ML-DFT (r2SCAN) predicts that TaIr5Ga4 [P4/mmm, No. 123] has a plasma energy ħω_p of 5.33 eV.
ML-DFT (r2SCAN) gives Ta3Ir4Ga [Pmmm, No. 47] a plasma energy ħω_p of 5.84 eV.
ML-DFT (r2SCAN) predicts that CrPd2Au2 [P2/c, No. 13] has a plasma energy ħω_p of 3.58 eV.
ML-DFT (r2SCAN) gives Sc6Mo8IrPt4 [C2/m] a plasma energy ħω_p of 2.93 eV.